Surrogate-model predictions

- wurtzite GaN in P63mc, nearest-neighbor pair of Y replacing a Ga atom and C substituting for N: estimated HSE06 (remark: shallow levels aren't counted) 0/-1 ionization level above the VBM 1.4 eV
- zircon (ZrSiO4), nearest-neighbor pair of tungsten substituting for silicon and a nickel atom occupying a zirconium site: estimated HSE06 (remark: shallow levels aren't counted) transition level for +2/+1 relative to the VBM 0.73 eV
- rutile TiO2 in P42/mnm, nearest-neighbour configuration of Fe at a site normally held by Ti and Hf on the Ti sublattice: ML-HSE06 (remark: shallow levels aren't counted) ε(0/-1) above the valence band maximum 0.96 eV
- tetragonal rutile SnO2, Te at a site normally held by O and N occupying one O site on neighbouring sites: ML-HSE06 (remark: shallow levels aren't counted) 0/-1 thermodynamic level (from VBM) 2.48 eV
- bixbyite In2O3, Be at a site normally held by In immediately neighbouring the O vacancy: ML-HSE06 (remark: shallow levels aren't counted) +2/+1 level relative to the VBM 0.52 eV
- α-quartz SiO2, Sn_Si-V_O pair: ML-HSE06 (remark: shallow levels aren't counted) transition level for -1/-2 relative to the VBM 7.49 eV
- 4H-SiC, nearest-neighbour pair of the Ge_Si substitutional defect and the Te_Si substitutional defect: ML-HSE06 (remark: shallow levels aren't counted) +1/0 level, VBM-referenced 2.33 eV
- quartz-type GeO2, Fe on Ge's site next to Si on Ge's site: ML-predicted HSE06 (remark: shallow levels aren't counted) transition level for 0/-1 relative to the VBM 3.07 eV
- h-BN in P63/mmc, Sr occupying one B site paired with Mn on the B sublattice at nearest-neighbour distance: ML-predicted HSE06 (remark: shallow levels aren't counted) +2/+1 ionization level above the VBM 0.63 eV
- α-Al2O3, F occupying one O site adjacent to an interstitial K atom: surrogate HSE06 (remark: shallow levels aren't counted) location of ε(+2/0) above the valence band edge 6.64 eV
- diamond (C), N on C's site next to interstitial N: ML-predicted HSE06 (remark: shallow levels aren't counted) +1/0 ionization level above the VBM 0.99 eV
- monoclinic ZrO2, nearest-neighbour configuration of the Ta_Zr substitutional defect and N at an interstitial site: estimated HSE06 (remark: shallow levels aren't counted) +5/+4 thermodynamic level (from VBM) 0.11 eV
- 2H-WSe2 in P63/mmc, nearest-neighbor pair of a V_Se vacancy and a C_Se substitution: surrogate HSE06 (remark: shallow levels aren't counted) thermodynamic 0/-1 level above the valence band 0.84 eV
- CuAu-I ordered InGaAs2, Mg on Ga's site next to a vacancy of Ga, an ordered alloy: ML-estimated HSE06 (remark: shallow levels aren't counted) thermodynamic charge transition level (-1/-2) from the valence band 0.24 eV
- monoclinic HfO2, La substituting for Hf and one Fe atom in place of a host Hf atom side by side: ML-predicted HSE06 (remark: shallow levels aren't counted) transition level for +1/0 relative to the VBM 0.61 eV
- zinc-blende InP in F-43m, substitutional C on the P site as a nearest neighbour of Ga substituting for P: ML-predicted HSE06 (remark: shallow levels aren't counted) transition level above valence band (0/-1) 0.83 eV
- bulk 2H-MoS2, B on Mo's site next to Nb on Mo's site: surrogate HSE06 (remark: shallow levels aren't counted) -2/-3 level relative to the VBM 1.1 eV
- wurtzite AlN in P63mc, Ni interstitial and substitutional K on the Al site side by side: surrogate HSE06 (remark: shallow levels aren't counted) ε(+1/0) − E_V 0.98 eV
- zinc-blende AlAs, complex of substitutional Be on the Al sublattice and Cu substituting for Al: estimated HSE06 (remark: shallow levels aren't counted) thermodynamic -2/-3 level above the valence band 1.4 eV
- InGaZnO4 in P2/m, Sn-on-Zn substitution and Ta on the In sublattice on neighbouring sites, an ordered alloy: ML-predicted HSE06 (remark: shallow levels aren't counted) +3/+2 charge-state transition energy above the VBM 2.65 eV
- cubic Y2O3, single Nb atom replacing Y with an extra O atom between lattice sites as its nearest neighbour: ML-estimated HSE06 (remark: shallow levels aren't counted) ε(+2/0) − E_V 1.44 eV
- B1 MgO, Y_Mg substitutional defect next to one Ni atom in an interstitial position: estimated HSE06 (remark: shallow levels aren't counted) thermodynamic +3/+2 level above the valence band 1.69 eV
- wurtzite ZnO, Co at an interstitial site directly beside an interstitial Zn atom: surrogate HSE06 (remark: shallow levels aren't counted) +3/+1 ionization level above the VBM 2.28 eV
- germanium, nearest-neighbour configuration of O on the Ge sublattice and the Sn_Ge substitutional defect: ML-HSE06 (remark: shallow levels aren't counted) +2/+1 thermodynamic level (from VBM) 0.14 eV